Machine-learning estimates (not simulated directly).

We ran ML-r²SCAN on strontium gallate (SrGa2O4) (Cc, #9) (evaluated at temperature T = 300 K) and found that its lattice thermal conductivity without isotope scattering is 1.98 W/(m K).